Machine-learning estimates, not calculations

ML-HSE06 gives the nearest-neighbour pair of Te on the C sublattice and a vacancy on the C sublattice in 3C-SiC (space group F-43m) a binding energy of the neutral pair of 2.11 eV.
surrogate HSE06 gives Si at an O site paired with a Mn interstitial in Hf0.5Zr0.5O2 in hafnia's polar orthorhombic form, with Hf and Zr in alternate (001) planes a binding energy at E_F = mid-gap of 1.33 eV.
estimated HSE06 gives a Co atom at an interstitial site beside Re replacing a Hf atom in m-HfO2 a charge-neutral pair binding energy of 0.64 eV.
estimated HSE06 predicts that Se on Si's site next to interstitial Mn in diamond cubic Si (space group Fd-3m) has a binding energy of the complex formed via Se_Si(0) + Mn_i(0) → Se_Si–Mn_i(0) of 1.05 eV.